Machine-learning estimates:

When an a-Al0.5Ni0.5O0.91N0.23 gate dielectric on single-layer MoS2 is calculated with ML-r2SCAN with hybrid band edges (remark: a learned potential made the glass; this method failed a lab check), the electron barrier is 1.83 eV. We ran ML-r2SCAN with HSE06 band edges on a Cl_{F} center in cotunnite-type CaF2 (remark: further charges may be stable) and found that its transition level above valence band (+1/0) is 2.00 eV. We ran ML-HSE06 + SOC on the Si0.28125Ge0.625Sn0.09375/Ge0.0625Si0.9375 interface on a (110) Si0.75Ge0.25 substrate (remark: this method failed a lab check) and found that its hole barrier from the first layer into the second is 0.85 eV. We ran ML-DFT (r2SCAN) on trigonal HfGe3O8 (0001) [P-3m1, No. 164] and found that its ionization energy is 8.55 eV. When Cmcm CaSO4(010) on Fm-3m CdO(100) is calculated with ML-r2SCAN+rVV10 (remark: this method failed a lab check), the work of separation is 0.49 J/m². We ran ML-hybrid DFT (HSE06) on tetragonal Cs2AuBr7 [I4/mmm, No. 139] and found that its predicted band gap is 1.73 eV. When AlY on amorphous ZrO2 is calculated with ML-DFT (r2SCAN) (remark: a learned potential made the glass), the unrelaxed work of separation is 3.49 J/m². When triclinic ordered Mg0.25Zn0.75Sb4 [P1, No. 1] is calculated with ML-DFT (r2SCAN), the shear modulus is 20.4 GPa. We ran ML-DFT (r2SCAN) on YAu4Bi [P6/mmm] and found that its shear modulus is 20.6 GPa. We ran ML-r2SCAN+rVV10 with HSE06 band edges on hexagonal AlN(11-20) with a trigonal PbSb2O6(11-20) overlayer and found that its valence offset (film less substrate) is -0.07 eV. We ran ML-r2SCAN+U and HSE06 on monoclinic MnSnTiO6 [Cc, No. 9] and found that its static permittivity is 24.3. We ran ML-DFT (r2SCAN) on orthorhombic Ra3LaPd4 [F222, No. 22] and found that its energy of formation is -0.58 eV/atom. When the (110) surface of ZnSiN2 [Pna21] is calculated with ML-r2SCAN+rVV10, the ionization energy is 5.29 eV. When tetragonal Ga8Si [P4_2/n, No. 86] is calculated with ML-DFT (r2SCAN), the shear modulus is 13.2 GPa. We ran ML-r2SCAN+U on orthorhombic GdRhSiO5 [Pbam, No. 55] and found that its shear modulus is 90 GPa. We ran ML-r2SCAN+rVV10 with HSE06 band edges on an As_{Se} center in rhombohedral Mg2P2Se6 [R-3, No. 148] (remark: further charges may be stable) and found that its transition level above valence band (0/-1) is 1.22 eV.